These calculated values have been blurred a little, so none is exact

Compound; Symmetry; System; Method; Remark; Result
monoclinic ZrO2; -; Ca dopant on a Zr site adjacent to a Ti dopant on a Zr site; approximate HSE06 hybrid DFT; -; complex binding energy for (Ca_Zr-Ti_Zr)′′ formed from Ca_Zr′′ + Ti_Zr^{×} (positive means attraction) 0.83 eV
Si; -; substitutional Sn impurity adjacent to interstitial O; approximate HSE06 hybrid DFT; -; complex binding energy for neutral pair from neutral constituents (positive means attraction) -0.08 eV
monoclinic HfO2; P21/c; La on Hf's site next to Mg on Hf's site; approximate HSE06 hybrid DFT; the host may rearrange around La_Hf–Mg_Hf(0); complex binding energy for neutral pair from neutral constituents (positive means attraction) 0.92 eV
zinc-blende SiGe; -; P dopant on a Ge site adjacent to interstitial H, ordered alloy structure; approximate HSE06 hybrid DFT; -; complex binding energy for neutral pair from neutral constituents (positive means attraction) 2.2 eV